Properties predicted by machine learning for possibly hypothetical materials:

Crystal & Functional & Interfacial energy [J/m²] \\
\hline
MoNi4 on 4H-SiC(000-1) & ML-r2SCAN meta-GGA & 1.22 \\
HfZn$_2$/4H-SiC(000$\bar{1}$) & ML-r2SCAN meta-GGA & 0.99 \\
LaRu$_2$/O-terminated diamond(100) & ML-r2SCAN meta-GGA & -4.72 \\
TaB2 on ZnS(001) & ML-r2SCAN meta-GGA & 0.80 \\
Co/ZnO(0001) & ML-r2SCAN meta-GGA & 2.49 \\
CuAl$_2$/AlSb(001) & ML-r2SCAN meta-GGA & 0.99 \\
TiPdGe/CdSe(0001) & ML-r2SCAN meta-GGA & 0.26 \\
Zr6FeAl2 on InAlP2(001) & ML-r2SCAN meta-GGA & -0.69 \\
SrSi/InGaP$_2$(110) & ML-r2SCAN meta-GGA & -0.51 \\
Zr2Si on Cd2SeTe(001) & ML-r2SCAN meta-GGA & -0.01 \\
Mo$_3$Ga/CdTe(110) & ML-r2SCAN meta-GGA & 1.66 \\
Cr$_3$Ge/AlSb(001) & ML-r2SCAN meta-GGA & 1.73 \\
HfH$_2$/AlGaN$_2$(0001) & ML-r2SCAN meta-GGA & 0.65 \\
VN/Ga$_2$AsP(001) & ML-r2SCAN meta-GGA & 0.95 \\
Mg/GaP(110) & ML-r2SCAN meta-GGA & -0.09 \\
ScIr$_2$/6H-SiC(0001) & ML-r2SCAN meta-GGA & 0.94 \\